Estimates for ideal, clean interfaces

estimated r²SCAN+rVV10 run on cubic TiC(100) on cubic CoGa(110) finished: work of separation = 2.41 J/m²
estimated r²SCAN+rVV10 run on P42/mnm IrO2(100) on P63/mmc Mo2GaC(0001) finished: work of separation = 4.66 J/m²
estimated r²SCAN+rVV10 run on W(110)/MgB2(10−11) (aluminium diboride type) (remark: this method has passed no lab check, and failed one on pairs that react) finished: work of separation = 4.27 J/m²
estimated r²SCAN+rVV10 run on P-31m Ta2N(10-10) on C2/m Pt3Si(11-1) finished: work of separation = 4.08 J/m²
estimated r²SCAN+rVV10 run on I41/amd Mo2N(001) on Pm-3m ThRh3(110) finished: work of separation = 3.94 J/m²
estimated r²SCAN+rVV10 run on Pnma GdScO3(100) on P-4m2 AlGaAs2(100) [zincblende (110)] finished: work of separation = 1.95 J/m²
estimated r²SCAN+rVV10 run on trigonal Ti2O(0001) on tetragonal TaRu(101) finished: work of separation = 4.8 J/m²
estimated r²SCAN+rVV10 run on orthorhombic Ta3S2(010) on cubic LiCl(100) (remark: this method failed a lab check: work of separation) finished: work of separation = 0.24 J/m²